Values estimated by a neural network for materials that may not exist.

ML-r²SCAN with HSE06's shift run on amorphous As73Al27 oxynitride with 53% N (remark: a learned potential made the glass; this method failed a lab check) finished: estimated band gap energy by the Tauc method = 3.39 eV
ML-DFT-r2SCAN run on MgNbMn4 [F-43m] finished: elastic shear modulus = 73 GPa